Rough figures, taken from calculations and perturbed at random

4H-SiC, substitutional titanium on the silicon site paired with a silicon vacancy defect (TiSi–VSi)
functional: approximate hybrid DFT (HSE06)
remark: Ti_Si–v_Si(-4) may not be converged; Ti_Si–v_Si can rearrange into a lower defect; v_Si can rearrange into a lower defect
binding energy (Ti_Si^- + Vac_Si^3- -> (Ti_Si-Vac_Si)^4-, > 0 is attractive): 0.23 eV

Si, substitutional carbon dopant paired with a substitutional indium dopant (CSi–InSi)
functional: approximate hybrid DFT (HSE06)
binding energy (neutral defects, > 0 is attractive): 0.98 eV

monoclinic HfO2 (P21/c), La on Hf's site next to Sn on Hf's site
functional: approximate hybrid DFT (HSE06)
binding energy (neutral defects, > 0 is attractive): 0.31 eV

alpha-quartz SiO2 (P3221), substitutional gallium on the silicon site paired with copper in an interstitial position (Ga_Si–Cu_i)
functional: approximate hybrid DFT (HSE06)
remark: the host may rearrange around Ga_Si–Cu_i(-2); the host may rearrange around Cu_i(-1)
binding energy (Ga_Si^- + Cu_i^- -> (Ga_Si-Cu_i)^2-, > 0 is attractive): 0.14 eV

wurtzite BeO (P63mc), oxygen divacancy (VO–VO)
functional: approximate hybrid DFT (HSE06)
remark: v_O–v_O(+4) may not be converged
binding energy (Vac_O^2+ + Vac_O^2+ -> (Vac_O-Vac_O)^4+, > 0 is attractive): -2.37 eV

ZrHfO4 (Pc), substitutional fluorine on the oxygen site paired with substitutional titanium on the hafnium site (FO–TiHf), ordered alloy
functional: approximate hybrid DFT (HSE06)
binding energy (neutral defects, > 0 is attractive): 2.17 eV

ZnGaInO4 (P2/m), oxygen divacancy (VO–VO), ordered alloy
functional: approximate hybrid DFT (HSE06)
binding energy (Vac_O^0 + Vac_O^0 -> (Vac_O-Vac_O)^0, > 0 is attractive): -0.08 eV

hafnon (HfSiO4), substitutional titanium on the hafnium site paired with an oxygen vacancy defect (TiHf–VO)
functional: approximate hybrid DFT (HSE06)
binding energy (Ti_Hf^0 + Vac_O^+ -> (Ti_Hf-Vac_O)^+, > 0 is attractive): 1.43 eV